tetragonal BeZnP₄ (P4₃, no. 78) / ML-r2SCAN+rVV10, quasi-harmonic to first order / mean linear thermal expansion coefficient at 300 K from r2SCAN: 5.4 ×10⁻⁶ K⁻¹
Y5Sn3 on BAs(001) / ML-r2SCAN with HSE06 band edges (remark: this method failed a lab check) / Schottky barrier Φn: 1.06 eV
monoclinic Be(NpO₃)₂ (P2₁, no. 4) / ML-r2SCAN+rVV10 / modulus of elasticity in shear: 66 GPa
orthorhombic LuBi₇O₁₂ (I2₁2₁2₁, no. 24) / ML-r2SCAN / electronic dielectric constant: 5.62
(310) cubic Th₄Al₃ surface (I4̄3d, no. 220) / ML-r2SCAN / surface energy: 1.25 J/m2
MgO (100) (Fm3̄m)/Ca₂SnO₄ (010) (Pbam), coincidence cell 2 / ML-r2SCAN+rVV10 with HSE06 band edges / VBO (film − the substrate): 0.32 eV
amorphous Fe63Si20Al17 oxide / ML-r2SCAN (remark: a learned potential made the glass) / static dielectric constant: 10.3
tetragonal NaAlSe₂ (I4/mcm, no. 140) / ML-r2SCANh / electronic dielectric constant: 4.80
In₂O₃ (100) (Ia3̄) with a Cr₂AlC (0001) (P6₃/mmc) overlayer / ML-r2SCAN+rVV10 with HSE06 band edges (remark: this method failed a lab check) / Schottky barrier Φn: -0.29 eV
Gd2SiO5 (Pnma) / ML-r2SCAN and HSE06 / ε(0): 12.7
rutile-structured ZnF₂ (110) with an Ir (111) overlayer / ML-r2SCAN+rVV10 (remark: this method failed a lab check) / ideal work of separation (W_sep): 0.70 J/m2
(105) tetragonal Pd₈Te surface (I4/mmm, no. 139) / ML-r2SCAN+rVV10 / WF: 5.04 eV
CsFeSi3O8 (P-1), neutral O vacancy, O-rich / ML-r2SCAN+U / ΔEf: 4.80 eV
monoclinic Na₂PdS₂ (C2, no. 5) / ML-r2SCAN / high-frequency dielectric constant ε∞ (r2SCAN): 6.14
orthorhombic Mg₄HfN₄ (Cmmm, no. 65), T = 300 K / ML-r2SCAN / κL (isotopically pure): 10.2 W/m·K
Co(0001) on LaB6(111) (calcium hexaboride structure) / ML-r2SCAN+rVV10 (remark: this method failed a lab check) / ideal work of separation (W_sep): 2.64 J/m2
Al₀.₀₆₂₅Ga₀.₉₃₇₅As/In₀.₅Al₀.₅As₀.₃₇₅P₀.₆₂₅ on a (001) InP substrate / ML-HSE06 + spin-orbit coupling (remark: this method failed a lab check) / CBO (second layer − the first layer): 0.47 eV
(101̄) monoclinic K₂As₂O₇ surface (C2/c, no. 15) / ML-r2SCAN / valence band maximum below the vacuum level: 6.86 eV
Sc5TiN6 (C2/m), Sc and Ti on each other's sites, charge: 0 / ML-r2SCAN / close anti-site pair energy: -0.01 eV
CaHg2Se2S (Cmc21) / ML-r2SCAN and r2SCAN+rVV10 / ε(0): 14.2
amorphous tantalum silicon oxide (Ta₀.₆₅Si₀.₃₅O₂.₃₂₅) / ML-r2SCAN (remark: a learned potential made the glass) / energy of formation: -2.92 eV atom⁻¹
triclinic BaSr₅V₂O₈(PO₄)₂ (P1̄, no. 2) / ML-r2SCAN / bulk modulus: 76 GPa
amorphous In54Si26Sn20 oxide / ML-r2SCAN+rVV10 (remark: a learned potential made the glass) / formation energy E_f: -2.10 eV atom⁻¹
a-(Al₀.₆₉Ga₀.₃₁)₂O₃ / ML-r2SCAN+rVV10 (remark: a learned potential made the glass) / E-modulus: 146 GPa